Approximate values from a learned model

CaVAs2O7 [P2_1/c] by ML-r2SCAN+U -> hole DOS effective mass 12 m_0
CaSn(CN2)Cl2 [Cm] by ML-DFT-r2SCAN -> hole DOS effective mass 2.4 m_0
C6H4CuF4O2 [P2_12_12_1] by ML-r2SCAN+rVV10 -> hole DOS effective mass 11 m_0
TlGe2SbTe5 [P-4] by ML-r2SCAN+rVV10 -> hole DOS effective mass 1.1 m_0
Sr3SnTe4 [P4/mmm] by ML-r2SCAN+rVV10 -> hole DOS effective mass 0.5 m_0
Hg3ZrS2F6 [P-3m1] by ML-DFT-r2SCAN -> hole DOS effective mass 9 m_0
Rb2Nd(BrO3)5 [Aem2] by ML-DFT-r2SCAN -> hole DOS effective mass 7 m_0
C6H4CuCl4O2 [P2_1/c] by ML-r2SCAN+rVV10 -> hole DOS effective mass 8 m_0
Rb2HgI4 [P2_1/m] by ML-r2SCAN+rVV10 -> hole DOS effective mass 2.1 m_0
BaAg2SiSe3S [P1] by ML-r2SCAN+rVV10 -> hole DOS effective mass 0.4 m_0
C30H28CuF8O6S2 [P-1] by ML-r2SCAN+rVV10 -> hole DOS effective mass 9 m_0
C11H12Br2Ta2OS2 [P-1] by ML-r2SCAN+rVV10 -> hole DOS effective mass 8 m_0
Ba6Sb2PCl3 [C2/m] by ML-r2SCAN+rVV10 -> hole DOS effective mass 4 m_0
Zn2GaSbO6 [P3_1] by ML-DFT-r2SCAN -> hole DOS effective mass 12 m_0
PS2 [P2_1/m] by ML-r2SCAN+rVV10 -> hole DOS effective mass 2.0 m_0
Cs5CaCd2Cl8F7 [Cm] by ML-r2SCAN+rVV10 -> hole DOS effective mass 7 m_0